Machine-learning estimates for real and hypothetical materials.

We ran ML-DFT (r2SCAN) on As2 Br1 O7 Tl3 [R3m] and found that its hole effective mass along c is 2.74 m0.
When CH3O3PPb [R-3] is calculated with ML-r²SCAN+rVV10, the hole effective mass along c is 2.33 m0.
When Cl2 O5 Sr3 W1 [P-1] is calculated with ML-DFT (r2SCAN), the hole effective mass along c is 4.4 m0.
We ran ML-DFT (r2SCAN) on K3 O3 P1 Se1 [R3c] and found that its hole effective mass along c is 16.0 m0.
When Bi2 Ca5 Nb2 O17 Sr3 [P-1] is calculated with ML-r²SCAN+U, the hole effective mass along c is 3.6 m0.
When Ba1 Ca2 Cd1 F8 [Pmmm] is calculated with ML-DFT (r2SCAN), the hole effective mass along c is 6.0 m0.
When Mg2CdSe3 [I-4m2] is calculated with ML-r²SCAN+rVV10, the hole effective mass along c is 1.50 m0.
When HgMnF4 [I41/a] is calculated with ML-r²SCAN+U, the hole effective mass along c is 10.9 m0.
We ran ML-r²SCAN+rVV10 on Cd1 Cl9 In1 Rb2 Sn2 [Imm2] and found that its hole effective mass along c is 1.09 m0.
When Ba4 O30 P10 Zn1 [Imm2] is calculated with ML-DFT (r2SCAN), the hole effective mass along c is 16.1 m0.
When K3RhCl6 [P21/c] is calculated with ML-r²SCAN+rVV10, the hole effective mass along c is 14.4 m0.
We ran ML-r²SCAN+rVV10 on Mn3O(YO3)F [Pbcm] and found that its hole effective mass along c is 5.2 m0.
When CrMn2O4 [R-3] is calculated with ML-r²SCAN+U, the hole effective mass along c is 6.6 m0.
We ran ML-DFT (r2SCAN) on Bi2 Ge1 Li1 O6 [R3] and found that its hole effective mass along c is 6.5 m0.
When Ca5 In2 Te8 [Cmce] is calculated with ML-r²SCAN+rVV10, the hole effective mass along c is 0.88 m0.
When As3 Ba2 K6 Sb3 Sr4 [P-1] is calculated with ML-r²SCAN+rVV10, the hole effective mass along c is 1.72 m0.
We ran ML-DFT (r2SCAN) on Ca1 F6 Sn1 [R-3] and found that its hole effective mass along c is 12.6 m0.
We ran ML-r²SCAN+U on Mn7 N4 Ni1 O28 V16 [I4_1/a] and found that its hole effective mass along c is 6.8 m0.
When Ge2AlP [I-42d] is calculated with ML-DFT (r2SCAN), the hole effective mass along c is 0.44 m0.
When Mn2 O5 Y2 [Pnnm] is calculated with ML-r²SCAN+U, the hole effective mass along c is 3.2 m0.
When Al1 As2 Na3 Sb2 Te3 [P2_1] is calculated with ML-DFT (r2SCAN), the hole effective mass along c is 1.09 m0.
We ran ML-DFT (r2SCAN) on Au2 F8 Ni1 [P4/mcc] and found that its hole effective mass along c is 5.8 m0.
When ScAlO4 [I4122] is calculated with ML-r²SCAN+U, the hole effective mass along c is 1.53 m0.
When Au4 Gd3 Lu1 O8 [Pmmn] is calculated with ML-DFT (r2SCAN), the hole effective mass along c is 3.9 m0.